A fitted model's guesses for real and hypothetical materials (not simulated directly):

ordered Ga0.5Al1.5O3 [P-1, triclinic], Al_Ga + Ga_Al antisite pair, charge: 0 by ML-DFT-r2SCAN => energy required to interchange two atoms on nearby lattice sites -0.01 eV